A fitted model's guesses for materials that may not exist (not simulated directly)

Calculations on Li₂TaNbO₄ in Pmma with ML-r2SCAN+rVV10 yield a shear modulus of 127 GPa.

With ML-DFT-r2SCAN, we obtain for SrTiN2 in I41/amd a shear modulus of 58 GPa.

Calculations on ThTeNH in P4₂/mmc with ML-DFT-r2SCAN yield a shear modulus of 27.6 GPa.

Calculations on InAu₂Se₂S in C2 with ML-DFT-r2SCAN yield a shear modulus of 8.2 GPa.